Predictions of a model fitted to DFT for known or invented materials (not simulated directly)

## HfGe–CdSe(10-10) interface
ML-DFT-r2SCAN results
γ_int: 0.10 J/m2